# A fitted model's guesses for real and hypothetical materials (not calculations)

At the ML-r2SCAN level, amorphous TiAlOx (Ti:Al = 69:31) (remark: a learned potential made the glass) shows a zero-frequency dielectric constant of 22.2. According to ML-r2SCAN, amorphous As–S (57 at.% As and 43 at.% S) (remark: a learned potential made the glass) has a zero-frequency dielectric constant of 10.3. At the ML-r2SCAN level, amorphous Ga–Sb–Se (5 at.% Ga, 39 at.% Sb and 56 at.% Se) (remark: a learned potential made the glass) shows a zero-frequency dielectric constant of 26.9. According to ML-r2SCAN, amorphous InZnLaOx (In:Zn:La = 69:16:15) (remark: a learned potential made the glass) has a zero-frequency dielectric constant of 17.1. At the ML-r2SCAN level, amorphous Ge24Te67Se9 (remark: a learned potential made the glass) shows a zero-frequency dielectric constant of 24.8. At the ML-r2SCAN level, amorphous LaLiTaOx (La:Li:Ta = 52:33:15) (remark: a learned potential made the glass) shows a zero-frequency dielectric constant of 21.8. At the ML-r2SCAN level, amorphous SiCaMgZrOx (Si:Ca:Mg:Zr = 49:21:20:10) (remark: a learned potential made the glass) shows a zero-frequency dielectric constant of 8.6. According to ML-r2SCAN, amorphous ZnSiHfOx (Zn:Si:Hf = 73:22:5) (remark: a learned potential made the glass) has a zero-frequency dielectric constant of 10.8. At the ML-r2SCAN level, amorphous GePbOx (Ge:Pb = 56:44) (remark: a learned potential made the glass) shows a zero-frequency dielectric constant of 13.5. According to ML-r2SCAN, amorphous InLaSiYOx (In:La:Si:Y = 55:23:14:8) (remark: a learned potential made the glass) has a zero-frequency dielectric constant of 16.9. At the ML-r2SCAN level, amorphous Si₀.₈₂₂C₀.₀₈₂N₀.₀₉₆:H (27 at.% H, 2.010 g/cc) (remark: a learned potential made the glass) shows a zero-frequency dielectric constant of 11.8. At the ML-r2SCAN level, amorphous La-Hf-Zr-O-N (cation ratio La:Hf:Zr = 39:38:23, N/(N+O) = 0.5) (remark: a learned potential made the glass) shows a zero-frequency dielectric constant of 25.8. At the ML-r2SCAN level, amorphous TiLiBOx (Ti:Li:B = 60:29:11) (remark: a learned potential made the glass) shows a zero-frequency dielectric constant of 21.0. At the ML-r2SCAN level, amorphous TaBiLaZrOx (Ta:Bi:La:Zr = 66:13:11:10) (remark: a learned potential made the glass) shows a zero-frequency dielectric constant of 21.3. At the ML-r2SCAN level, amorphous ZrCaOx (Zr:Ca = 66:34) (remark: a learned potential made the glass) shows a zero-frequency dielectric constant of 19.8. At the ML-r2SCAN level, amorphous TiLaNbOx (Ti:La:Nb = 73:22:5) (remark: a learned potential made the glass) shows a zero-frequency dielectric constant of 29.3.